# Output of a DFT surrogate for real and hypothetical materials

La2RuP (space group Amm2, #38); ML-PBEsol; intrinsic resistivity at 300 K: 132 μΩ cm
FScCa4 (space group P2/m, #10); ML-r2SCAN; heat of formation: -0.90 eV per atom
CdInGaTe4 (space group I-4), Ga vacancy; ML-r2SCAN+rVV10 with HSE06 band edges (remark: further charges may be stable); charge-state transition level (0/−) referenced to the VBM: 0.51 eV
a-Y38.7Mg1.6O59.7; ML-r2SCAN+rVV10 (remark: a learned potential made the glass); elastic modulus: 111 GPa